ML-r2SCAN+rVV10 with HSE06 band edges gives Cmcm HfGe<sub>2</sub> (001) deposited on P-4m2 InGaP<sub>2</sub> (001) [zincblende (100)] (remark: this method failed a lab check) an E<sub>c</sub> − E<sub>F</sub> at the interface of 1.10 eV.
ML-r2SCAN+rVV10 with HSE06 band edges predicts that Pm-3m TbZn(100) on F-43m GaSb(110) (remark: this method failed a lab check; 4f levels left out) has an E<sub>c</sub> − E<sub>F</sub> at the interface of 0.46 eV.
ML-r2SCAN+rVV10 with HSE06 band edges predicts that P6<sub>3</sub>/mmc NbSe<sub>2</sub> (0001) deposited on Fm-3m CaF<sub>2</sub> (111) (remark: this method failed a lab check) has an E<sub>c</sub> − E<sub>F</sub> at the interface of 5.43 eV.
ML-r2SCAN+rVV10 with HSE06 band edges predicts that Fm-3m LaBi(100) on Pmc21 InGaN2(010) [wurtzite (10-10)] (remark: this method failed a lab check) has an E<sub>c</sub> − E<sub>F</sub> at the interface of 0.10 eV.